Output of a DFT surrogate for known or invented materials (not calculations):

We ran ML-r2SCAN meta-GGA on the Ag-Cu-Ga compound Ag4CuGa in C2/m and found that its ε″ (interband, 1.25 eV) is 16.
When the calcium rhodium antimonide Ca3Rh4Sb4 in Immm is calculated with ML-r2SCAN meta-GGA, the ε″ (interband, 1.25 eV) is 20.